ML estimates for materials that may not exist (not first-principles results)

a-SiO2/a-HfO2 heterostructure with a ternary oxide interlayer of 75 cation% Mo and 25 cation% Pa by ML-r2SCAN (remark: a learned potential made the glass; this method failed a lab check; the HfO2 is largely crystalline) => V_th shift -0.256 V
WC(10-10) on top of ZnAl2S4(100) by ML-r2SCAN+rVV10 (remark: this method failed a lab check) => separation work 0.95 J m⁻²
Ta10N9 in C2/m, (1 1 1) surface plane by ML-r2SCAN => surface energy per unit area 2.31 J m⁻²
Ti2CS2 in P-3m1, (0001) surface plane by ML-r2SCAN+D4 => work function φ 6.10 eV